Surrogate-model predictions

surrogate hybrid DFT (HSE06) predicts that the B_Si–Na_Si pair in α-quartz silica [P3221] (remark: shallow levels aren't counted) has a trap level Et − Ev (-1/-2) of 3.25 eV.
ML-predicted hybrid DFT (HSE06) predicts that the Re_Hf–Sc_Hf pair in monoclinic hafnium oxide [P21/c] has an Eb (neutral pair from neutral constituents, > 0 is attractive) of 3.45 eV.